Estimated by a model fitted to DFT

{"formula": "α-Al2O3", "case": "Li on Al's site next to P on O's site", "xc": "ML-HSE06", "remark": "shallow levels aren't counted", "energy of the +5/+4 transition above the valence band top [eV]": 0.81}
{"formula": "anatase TiO2", "sg": "I41/amd", "case": "Se on O's site next to interstitial Fe", "xc": "surrogate HSE06", "remark": "shallow levels aren't counted", "transition level above valence band (+8/+6) [eV]": 1.09}
{"formula": "α-quartz SiO2", "sg": "P3221", "case": "complex of the Be interstitial and Ga on the O sublattice at nearest-neighbour separation", "xc": "ML-estimated HSE06", "remark": "shallow levels aren't counted", "thermodynamic +4/+3 level above the valence band [eV]": 0.93}
{"formula": "tetragonal GeO2", "case": "one K atom in place of a host Ge atom as a nearest neighbour of an interstitial Cr atom", "xc": "estimated HSE06", "remark": "shallow levels aren't counted", "(+3/+2) level measured from the valence band maximum [eV]": 0.02}
{"formula": "zinc-blende InP", "sg": "F-43m", "case": "As_In-Li_i complex", "xc": "ML-predicted HSE06", "remark": "shallow levels aren't counted", "location of ε(+3/+2) above the valence band edge [eV]": 0.22}
{"formula": "3C-SiC", "case": "Be on Si's site next to interstitial Cl", "xc": "ML-HSE06", "remark": "shallow levels aren't counted", "ε(+1/0) referenced to the valence band edge [eV]": 0.32}
{"formula": "wurtzite GaN", "case": "P_N substitutional defect with the Y-on-Ga substitution as its nearest neighbour", "xc": "surrogate HSE06", "remark": "shallow levels aren't counted", "+1/0 charge-state transition energy above the VBM [eV]": 0.42}
{"formula": "BN", "sg": "F-43m", "case": "complex of a carbon-for-nitrogen substitution and vanadium in an interstitial position", "xc": "ML-HSE06", "remark": "shallow levels aren't counted", "(+1/0) charge transition level above the VBM [eV]": 3.99}
{"formula": "zinc-blende GaSb", "sg": "F-43m", "case": "substitutional F on the Sb site directly beside the Ge_Ga substitutional defect", "xc": "ML-predicted HSE06", "remark": "shallow levels aren't counted", "(+1/-1) level measured from the valence band maximum [eV]": 0.42}
{"formula": "A-lanthanum(III) oxide", "case": "Zr-for-La substitution complexed with the vanadium interstitial", "xc": "surrogate DFT-HSE06", "remark": "shallow levels aren't counted", "(1−/2−) level relative to the valence band maximum [eV]": 4.87}
{"formula": "silicon", "case": "nearest-neighbour configuration of one Pd atom in place of a host Si atom and a single Mn interstitial", "xc": "ML-HSE06", "remark": "shallow levels aren't counted", "+2/+1 ionization level above the VBM [eV]": 0.04}
{"formula": "monoclinic ZrO2", "sg": "P21/c", "case": "Sr at a site normally held by Zr and I at a site normally held by O on neighbouring sites", "xc": "ML-estimated HSE06", "remark": "shallow levels aren't counted", "(+4/+3) level measured from the valence band maximum [eV]": 0.35}
{"formula": "zircon-type ZrSiO4", "case": "N at a site normally held by O directly beside a single Ga atom replacing Zr", "xc": "surrogate HSE06", "remark": "shallow levels aren't counted", "+2/+1 level, VBM-referenced [eV]": 1.8}
{"formula": "wurtzite AlN", "sg": "P63mc", "case": "As_N-N_i pair", "xc": "ML-predicted HSE06", "remark": "shallow levels aren't counted", "transition level for +4/+3 relative to the VBM [eV]": 0.25}
{"formula": "orthorhombic Si2N2O", "case": "Ta_Si-W_Si complex", "xc": "ML-predicted HSE06", "remark": "shallow levels aren't counted", "energy of the +3/+2 transition above the valence band top [eV]": 1.45}
{"formula": "CaF2", "sg": "Fm-3m", "case": "complex of beryllium on the calcium site and a beryllium interstitial", "xc": "ML-HSE06", "remark": "shallow levels aren't counted", "location of ε(+2/0) above the valence band edge [eV]": 6.23}
{"formula": "rock-salt MgO", "case": "vacant Mg site paired with the Mg vacancy", "xc": "ML-predicted HSE06", "remark": "shallow levels aren't counted", "transition level above valence band (-2/-3) [eV]": 2.05}
{"formula": "wurtzite ZnO", "sg": "P63mc", "case": "Al on Zn's site next to C on O's site", "xc": "surrogate HSE06", "remark": "shallow levels aren't counted", "+5/+3 ionization level above the VBM [eV]": 0.1}
{"formula": "crystalline InGaZnO4, with Ga and Zn ordered in rows", "case": "Ca in place of one Ga atom paired with a Te_O substitution", "xc": "ML-predicted HSE06", "remark": "shallow levels aren't counted", "(+1/0) level measured from the valence band maximum [eV]": 1.68}
{"formula": "α-SnO", "case": "Be on the Sn site paired with Zn in place of one Sn atom", "xc": "ML-HSE06", "remark": "shallow levels aren't counted", "-1/-2 charge-state transition energy above the VBM [eV]": 0.51}
{"formula": "monoclinic Ga2O3", "case": "complex of a Ca atom occupying a Ga site and K on the Ga site", "xc": "surrogate HSE06", "remark": "shallow levels aren't counted", "-1/-2 ionization level above the VBM [eV]": 1.96}
{"formula": "β-Si3N4", "case": "Ag_Si-Si_N pair", "xc": "ML-HSE06", "remark": "shallow levels aren't counted", "transition level above valence band (+1/0) [eV]": 1.66}
{"formula": "ferroelectric orthorhombic HfO2", "case": "S_O-Sr_Hf pair", "xc": "ML-estimated HSE06", "remark": "shallow levels aren't counted", "position of the +4/+2 level above the VBM [eV]": 1.58}
{"formula": "HfZrO4", "sg": "Pc", "case": "Mg on the Zr sublattice with Re occupying one Hf site as its nearest neighbour, an ordered alloy", "xc": "ML-HSE06", "remark": "shallow levels aren't counted", "position of the -4/-5 level above the VBM [eV]": 5.36}
{"formula": "ZnTe", "case": "Ga-for-Zn substitution paired with a vanadium interstitial", "xc": "ML-estimated hybrid DFT (HSE06)", "remark": "shallow levels aren't counted", "donor level (+/0) above Ev [eV]": 1.66}
{"formula": "cubic AlAs", "case": "one Ta atom in place of a host Al atom in the first coordination shell of a single Sc atom replacing Al", "xc": "ML-estimated HSE06", "remark": "shallow levels aren't counted", "(+2/+1) level measured from the valence band maximum [eV]": 0.91}
{"formula": "cubic Sc2O3", "case": "N_O-Na_i pair", "xc": "ML-HSE06", "remark": "shallow levels aren't counted", "ε(+1/0) above the valence band maximum [eV]": 1.83}
{"formula": "wurtzite BeO", "case": "Si substituting for Be paired with Zn substituting for Be", "xc": "ML-HSE06", "remark": "shallow levels aren't counted", "0/-2 level relative to the VBM [eV]": 8.12}
{"formula": "bixbyite In2O3", "case": "nearest-neighbor pair of Sc on the In site and N in place of one O atom", "xc": "ML-HSE06", "remark": "shallow levels aren't counted", "transition level above valence band (0/-1) [eV]": 2.08}
{"formula": "hafnon (HfSiO4)", "case": "zinc atom occupying a silicon site paired with an extra, interstitial nickel atom", "xc": "ML-HSE06", "remark": "shallow levels aren't counted", "+1/0 thermodynamic level (from VBM) [eV]": 1.68}
{"formula": "tetragonal SrTiO3", "sg": "I4/mcm", "case": "F on O's site next to Ni on Sr's site", "xc": "ML-estimated HSE06", "remark": "shallow levels aren't counted", "+1/0 level relative to the VBM [eV]": 2.64}
{"formula": "diamond", "case": "one Cu atom in an interstitial position immediately neighbouring O on the C sublattice", "xc": "ML-predicted HSE06", "remark": "shallow levels aren't counted", "position of the +1/0 level above the VBM [eV]": 2.06}